GaSiO2N in C2/m
functional: ML-r2SCAN
static relative permittivity: 9

Sc3PtSi3 in Pnma
functional: ML-r2SCAN
bare plasma frequency ω_pl: 2.2 eV